Approximate values from a learned model (not simulated directly):

[ML-r2SCAN] Au2PdLa5 (I4/mcm): Fermi velocity v_F (rms) = 2.3 ×10⁵ m/s
[ML-r2SCAN] InAl6La2 (P-3m1): Fermi velocity v_F (rms) = 6.0 ×10⁵ m/s
[ML-r2SCAN] Sc2Ag6Ga (R-3m): Fermi velocity v_F (rms) = 5.0 ×10⁵ m/s
[ML-r2SCAN] Ga5Rh3Sc2 (Ibam): Fermi velocity v_F (rms) = 3.1 ×10⁵ m/s
[ML-r2SCAN] In8Cu4Pr (I4/mmm): Fermi velocity v_F (rms) = 7.7 ×10⁵ m/s
[ML-r2SCAN] AgSrSb2 (Pnma): Fermi velocity v_F (rms) = 3.9 ×10⁵ m/s
[ML-r2SCAN] Ba6Mg3Si6Ag2Rh4 (P4/mmm): Fermi velocity v_F (rms) = 3.6 ×10⁵ m/s
[ML-r2SCAN] Sc6Ge2SiO3 (C2/m): Fermi velocity v_F (rms) = 4.0 ×10⁵ m/s
[ML-r2SCAN] BaAc3B4O12 (R32): Fermi velocity v_F (rms) = 0.73 ×10⁵ m/s
[ML-r2SCAN] La4Pd3Rh2 (C2/m): Fermi velocity v_F (rms) = 4.1 ×10⁵ m/s
[ML-r2SCAN] Ba5Sr15Ca6Mg4B2 (C2221): Fermi velocity v_F (rms) = 2.0 ×10⁵ m/s
[ML-r2SCAN] Mg3PtIn3Ge2 (P-62m): Fermi velocity v_F (rms) = 9 ×10⁵ m/s
[ML-r2SCAN] Zn2Ba3 (R3c): Fermi velocity v_F (rms) = 2.1 ×10⁵ m/s
[ML-r2SCAN] Y2AuGe2 (C2/m): Fermi velocity v_F (rms) = 3.6 ×10⁵ m/s
[ML-r2SCAN] PtAg3Cu2 (P6/mmm): Fermi velocity v_F (rms) = 10 ×10⁵ m/s
[ML-r2SCAN] AlZr4P (P4/mcc): Fermi velocity v_F (rms) = 3.6 ×10⁵ m/s
[ML-r2SCAN] AlAuSc2C (P4/mmm): Fermi velocity v_F (rms) = 5.0 ×10⁵ m/s
[ML-r2SCAN] Rh2Sn2Zn3NbTi4 (Cm): Fermi velocity v_F (rms) = 2.0 ×10⁵ m/s
[ML-r2SCAN] Ag10Hf6Sb3As2 (P4/mmm): Fermi velocity v_F (rms) = 5.0 ×10⁵ m/s
[ML-r2SCAN+rVV10] Y12Fe4Ba (Im-3): Fermi velocity v_F (rms) = 1.4 ×10⁵ m/s
[ML-r2SCAN] Mg3VIn (C2/m): Fermi velocity v_F (rms) = 3.9 ×10⁵ m/s
[ML-r2SCAN] PdZn2Cu (Cmcm): Fermi velocity v_F (rms) = 10 ×10⁵ m/s
[ML-r2SCAN] Sn4MgCu3Sr2 (Cm): Fermi velocity v_F (rms) = 6.9 ×10⁵ m/s
[ML-r2SCAN] Mo3W4 (I4/mmm): Fermi velocity v_F (rms) = 8 ×10⁵ m/s